ML estimates (not simulated directly).

compound & symmetry & functional & G [GPa] \\
\hline
La3Al4Cu13Pd2 & I4/mmm & ML-r²SCAN & 39.3 \\
orthorhombic HfPSe & Immm & ML-r²SCAN+rVV10 & 78 \\
Ti2ScPb & Fm-3m & ML-r²SCAN & 44.9 \\
orthorhombic AuZnGe & Ima2 & ML-r²SCAN & 20.4 \\
NAs & P63mc & ML-r²SCAN & 13.9 \\
orthorhombic Ga$_3$CuLa$_4$ & Pmm2 & ML-r²SCAN & 17.5 \\
orthorhombic W$_5$V$_{18}$Na$_4$S$_{36}$ & Aem2 & ML-r²SCAN & 35.4 \\
SrSn2Cl6·5H2O & C2/c & ML-r²SCAN+rVV10 & 9.6 \\
orthorhombic PdYTe & Imm2 & ML-r²SCAN & 27.3 \\
monoclinic RuBi$_2$CaO$_6$ & P2$_1$/c & ML-r²SCAN & 43.7 \\
rhombohedral HgTh$_2$C & R3m & ML-r²SCAN & 29.6 \\
orthorhombic GaRa$_3$N$_3$ & Pnma & ML-r²SCAN & 17.8 \\
hexagonal Nb$_3$AsTe$_3$ & P6$_3$/m & ML-r²SCAN & 47.0 \\
KAg6Se4 & P21/m & ML-r²SCAN & 11.3 \\
hexagonal In$_4$MnHf$_7$B$_4$ & P6$_3$/mmc & ML-PBEsol & 81 \\
triclinic CoVMn$_2$KO$_8$ & P-1 & ML-r²SCAN+U & 32.5 \\
monoclinic Sn$_2$AuS$_4$ & P2/m & ML-r²SCAN & 16.9 \\
Li2SeS2 & P42/n & ML-r²SCAN+rVV10 & 11.2 \\
V4WSb3 & Pmmm & ML-r²SCAN & 53 \\
Zr6PdSn2 & P-62m & ML-r²SCAN & 55 \\
cubic Cd$_4$Ni & Im-3m & ML-r²SCAN & 35.1 \\
rhombohedral Co$_3$Zr$_2$Ge$_2$ & R3m & ML-r²SCAN & 73 \\
Pd2TiAl & Fm-3m & ML-r²SCAN & 33.7 \\
Ti2F & Cmcm & ML-r²SCAN & 62 \\